Estimated by a model fitted to DFT

1. cubic Y2O3, Sc_Y-V_O complex: ML-HSE06 binding energy for Sc_Y(0) + v_O(+1) → Sc_Y–v_O(+1) 0.23 eV
2. hexagonal La2O3, Be atom occupying a La site paired with F on the O site: ML-estimated HSE06 binding energy of the pair in charge state +2 0.37 eV
3. rutile SnO2, cobalt interstitial beside interstitial cobalt: ML-HSE06 binding energy (positive if they attract) (Co_i(+1) + Co_i(+1) → Co_i–Co_i(+2)) -0.14 eV
4. ferroelectric orthorhombic HfO2, defect pair of C in an interstitial position and vanadium in an interstitial position: ML-estimated DFT-HSE06 (remark: shallow levels aren't counted) transition level ε(0/-) measured down from the CBM 2.4 eV
5. wurtzite GaN (space group P63mc), As on the N site paired with substitutional Ta on the Ga sublattice: estimated HSE06 (remark: shallow levels aren't counted) +1/0 thermodynamic level (from VBM) 2.82 eV
6. CaF2, Si(Ca) diffusing via V(Ca) in the 0 charge state, fluorite-type: estimated HSE06 rate-limiting migration barrier 1.97 eV
7. α-quartz SiO2, Fe_Si-Hf_Si pair: surrogate HSE06 complex binding energy, Fe_Si(+1) + Hf_Si(0) → Fe_Si–Hf_Si(+1) 0.31 eV
8. crystalline InGaZnO4, with Ga and Zn ordered in rows, one Fe atom in an interstitial position with a single O interstitial as its nearest neighbour: surrogate HSE06 binding energy (positive if they attract) (Fe_i(+3) + O_i(0) → Fe_i–O_i(+3)) 0.45 eV